Machine-learning estimates, not calculations

formula & symmetry & case & theory & result \\
\hline
4H-SiC & - & interstitial copper paired with a copper atom at an interstitial site & estimated HSE06 & binding energy of the +2 complex -0.12 eV \\
wurtzite GaN & P63mc & complex of oxygen at a nitrogen site and a gallium interstitial & ML-HSE06 & binding energy (positive if they attract) (Fermi level at the conduction band's bottom) 0.82 eV \\